Compound; Theory; Remark; Valence band lineup (first layer measured from the second layer) [eV]
LaGaO3/AgTaO3 heterojunction, strained to NdScO3 (001); an ML model of a dielectric-dependent hybrid + SOC; this method failed a lab check; -0.61
PbZrO3/KTaO3 heterojunction, strained to PrScO3 (001); an ML model of a dielectric-dependent hybrid + SOC; this method failed a lab check; 0.90